ML-r2SCAN predicts that SrYAl3O7 (P2_1, no. 4) has a size of hydrostatic d of 2.17 pC/N.